Estimated by a model fitted to DFT

{"formula": "Os(0001) on LaScO3(100) (orthorhombic perovskite structure)", "xc": "ML-predicted r2SCAN+rVV10", "remark": "this method failed a lab check: a work of adhesion's change between two substrates", "interfacial cleavage energy [J/m²]": 1.65}
{"formula": "cubic NbC (100)/cubic SnF3 (100) interface", "xc": "ML-predicted r2SCAN+rVV10", "remark": "this method failed a lab check: work of separation", "work of separation (WoS) [J/m²]": 0.82}
{"formula": "scheelite-type CaZnF4 (001)/orthorhombic GeSe (001) interface", "xc": "ML-predicted r2SCAN+rVV10", "work of separation (WoS) [J/m²]": 0.27}
{"formula": "Pt (111)/rock salt-type TaN (110) interface", "xc": "ML-predicted r2SCAN+rVV10", "remark": "this method has passed no lab check, and failed one on pairs that react", "interfacial cleavage energy [J/m²]": 4.7}
{"formula": "Sr(001) on RhSi(001) (FeSi structure)", "xc": "ML-predicted r2SCAN+rVV10", "remark": "this method has passed no lab check, and failed one on pairs that react", "interfacial cleavage energy [J/m²]": 2.06}
{"formula": "hexagonal Ti (0001)/matlockite-type PbBrF (001) interface", "xc": "ML-predicted r2SCAN+rVV10", "remark": "this method failed a lab check: work of separation", "work of separation (WoS) [J/m²]": 1.36}
{"formula": "Tl(0001) on ThO2(111) (fluorite structure)", "xc": "ML-predicted r2SCAN+rVV10", "remark": "this method failed a lab check: a work of adhesion's change between two substrates", "interfacial cleavage energy [J/m²]": 0.44}
{"formula": "hexagonal Nb2AlC (0001)/SiC (111)B [F-43m] interface", "xc": "ML-predicted r2SCAN+rVV10", "remark": "this method failed a lab check: work of separation", "work of separation (WoS) [J/m²]": 5.86}